Estimates from a network trained on simulations:

compound & space group & system & theory & surface energy per unit area [J m⁻²] \\
\hline
SrLa2Zn6 & P6/mmm & (10-10) surface & ML-r2SCAN & 1.0 \\